Neural-network predictions (not simulated directly)

Rb$_{2}$PaH$_{7}$ (11$\bar{1}$) (C2/c, monoclinic), from the bulk band edges by ML-r²SCAN -> IP 4.79 eV
rhombohedral LaAlO$_{3}$ (10$\bar{1}$4) covered by Pt (111) by ML-r2SCAN+rVV10 with HSE06 band edges (remark: this method failed a lab check) -> barrier height Φ$_{Bn}$ 2.29 eV
VO(SO$_{4}$) (P2$_{1}$/c, monoclinic), (101) surface, from the bulk band edges by ML-HSE -> IP 9.08 eV
melt-quenched amorphous Si-Sr-O-N (cation ratio Si:Sr = 77:23, N/(N+O) = 0.53) by ML-r2SCAN+rVV10 (remark: a learned potential made the glass) -> formation energy E$_{f}$ -2.03 eV atom⁻¹
Y$_{5}$Al$_{2}$ZnRu$_{2}$ (013) (Immm, orthorhombic) by ML-r²SCAN -> workfunction 3.18 eV
BaBeO$_{2}$ (Fmmm, orthorhombic) by ML-HSE -> high-frequency relative permittivity 3.24
Si$_{3}$O$_{4}$N$_{2}$H$_{2}$ (I$\bar{4}$2m, tetragonal) by ML-r2SCAN+rVV10 -> hole eff. mass 4.8 m_e
TiMoCrAl$_{2}$O$_{2}$ (001) (P2$_{1}$/m, monoclinic) by an ML model of the study of adsorption in HSE06+D4 (starting from r2SCAN+rVV10's structures) -> ΔE$_{ads}$ of S (HSE06-D4) -1.65 eV
amorphous As33Ge10Se40Sb17 by ML-r2SCAN+D3 (remark: a learned potential made the glass) -> energy of formation -0.05 eV atom⁻¹
Si$_{3}$MoAs$_{3}$W$_{2}$S$_{6}$ (C2/c, monoclinic) by ML-r2SCAN+rVV10 -> E$_{f}$ -0.62 eV atom⁻¹
interface of β-Al$_{0.5}$In$_{0.25}$Ga$_{1.25}$O$_{3}$ with β-Al$_{1.5}$In$_{0.5}$O$_{3}$ grown on β-Ga$_{2}$O$_{3}$(001) by an ML model of a dielectric-dependent hybrid+SOC (remark: this method failed a lab check) -> valence band offset (β-Al$_{0.5}$In$_{0.25}$Ga$_{1.25}$O$_{3}$ relative to β-Al$_{1.5}$In$_{0.5}$O$_{3}$) 0.34 eV
LaPd$_{3}$ in contact with AlGaAs$_{2}$ (001) by ML-r²SCAN -> specific interface energy γ$_{i}$ 0.11 J/m²
NaZn13-type LaCu$_{13}$ by ML-r²SCAN -> estimated bandgap 0.00 eV
Nd2AlMoO6 (P-1) by ML-r²SCAN -> directionally averaged lattice thermal conductivity κ$_{l}$ at room temperature for a monoisotopic composition (Peierls–Boltzmann equation, r2SCAN) 5.6 W/mK
Nb$_{2}$Ga$_{3}$Ge (C2/m, monoclinic) by ML-r²SCAN -> estimated bandgap 0.00 eV
TaGe$_{2}$Te$_{3}$ bilayer by ML-r2SCAN+rVV10 (remark: this method failed a lab check) -> interfacial work of separation 0.346 J/m²
Cs$_{2}$NaPtO$_{2}$ (Pnnm, orthorhombic) by ML-r2SCAN+rVV10 -> hole eff. mass 9.2 m_e
CdZn2Se3 (Cc), F on Se's site by an ML model of the study of a defect (r2SCAN+rVV10, against HSE06's band edges, with one trapped carrier's self-interaction removed) (remark: further charges may be stable) -> E$_{f}$(defect) at E$_{F}$ = (E$_{V}$ + E$_{C}$)/2 for the most favorable chemical potentials 1.00 eV
MgCd$_{2}$BeS$_{4}$ (Pc, monoclinic) by ML-r²SCAN -> ε$_{∞}$ (r2SCAN) 4.92
P63/mmc V2AlC(0001) on P63/mmc BaAgP(10-10) by ML-r2SCAN+rVV10 with HSE06 band edges (remark: this method failed a lab check) -> barrier height Φ$_{Bn}$ 0.71 eV
1L HfSe$_{2}$ on a Cu (110) electrode by ML-r2SCAN+rVV10 -> energy per unit area to separate the interface into unrelaxed slabs 1.00 J/m²
Ta$_{3}$N$_{4}$ (Pnnm, orthorhombic) by ML-r²SCAN -> K$_{0}$ 304 GPa
SnB$_{2}$O$_{3}$F$_{2}$ (P31m, trigonal) by ML-rev-vdW-DF2 -> estimated bandgap 4.50 eV
CPN$_{3}$ (P2$_{1}$2$_{1}$2$_{1}$, orthorhombic) by ML-HSE -> estimated bandgap 4.41 eV
amorphous Si84Ba16 oxynitride with 50% N by ML-r2SCAN with HSE06's shift (remark: a learned potential made the glass; this method failed a lab check) -> estimated optical gap E$_{opt}$ from Tauc extrapolation 4.84 eV
amorphous Zr56Ge24Zn20 oxide by ML-r2SCAN+rVV10 (remark: a learned potential made the glass) -> formation energy E$_{f}$ -2.87 eV atom⁻¹
Pb2GeO6 (C2/m), temperature: 300 by ML-r²SCAN -> directionally averaged lattice thermal conductivity κ$_{l}$ at room temperature for a monoisotopic composition (Peierls–Boltzmann equation, r2SCAN) 9.9 W/mK
Cu$_{2}$MgSnSe$_{2}$S$_{2}$ (Fmm2, orthorhombic) by ML-HSE -> high-frequency relative permittivity 7.23
melt-quenched amorphous Si$_{0.7}$La$_{0.24}$Y$_{0.06}$O$_{x}$ by ML-r²SCAN (remark: a learned potential made the glass) -> energy of formation -3.17 eV atom⁻¹
Ni$_{12}$AlGe$_{3}$ (P4/mmm, tetragonal) by ML-r²SCAN -> estimated bandgap 0.00 eV
TiN (100)/Nb$_{3}$Se$_{4}$ (10$\bar{1}$0) interface by ML-r2SCAN+rVV10 (remark: this method failed a lab check) -> separation work 1.32 J/m²
Ca2Co12As7 (P-6), neutral Co vacancy, Co-rich by ML-r²SCAN -> defect formation enthalpy ΔH$_{f}$ 0.09 eV